Predictions of a model fitted to DFT for possibly hypothetical materials (not calculations):

ML-r2SCAN+rVV10 run on LaGa2(0001) (P6/mmm) on top of ZrSi2(001) (Cmcm), lattice match 4 finished: work function of the film minus that of the substrate = -0.6 eV
ML-r2SCAN+rVV10 run on LaRh(010) (Cmcm) on top of Cu3Sn(001) (Pmmn) finished: work function of the film minus that of the substrate = -1.8 eV
ML-r2SCAN+rVV10 run on YSi(010) (Cmcm) on top of Al(100) (Fm-3m), lattice match 3 finished: work function of the film minus that of the substrate = -2.0 eV
ML-r2SCAN+rVV10 run on SrMg(110) (Pm-3m) on top of Mo3Si(110) (Pm-3n) finished: work function of the film minus that of the substrate = -1.1 eV
ML-r2SCAN+rVV10 run on C2/m Nb2Se(001) on P4/mmm CoPt(100) finished: work function of the film minus that of the substrate = -1.1 eV
ML-r2SCAN+rVV10 run on LiPb(11-20) (R-3m) on top of PtIn2(111) (Fm-3m) finished: work function of the film minus that of the substrate = -0.4 eV
ML-r2SCAN+rVV10 run on Pm-3m YMg(100) on I4/mcm Zr2Ni(101), fit 2 finished: work function of the film minus that of the substrate = -0.5 eV
ML-r2SCAN+rVV10 run on PrH2(110) (Fm-3m) on top of Os(0001) (P6_3/mmc) finished: work function of the film minus that of the substrate = -3.5 eV
ML-r2SCAN+rVV10 run on Ga(001) (Cmce) on top of TiGe2(111) (Fddd) finished: work function of the film minus that of the substrate = -0.2 eV
ML-r2SCAN+rVV10 run on Re(0001) (P6_3/mmc) on top of WSi2(001) (I4/mmm), lattice match 2 finished: work function of the film minus that of the substrate = 0.5 eV
ML-r2SCAN+rVV10 run on Cr(110) (Im-3m) on top of Pd3B(001) (Pnma) finished: work function of the film minus that of the substrate = -0.2 eV
ML-r2SCAN+rVV10 run on TiTe2(0001) (P-3m1) on top of TaN(11-20) (P-6m2), lattice match 3 finished: work function of the film minus that of the substrate = 0.4 eV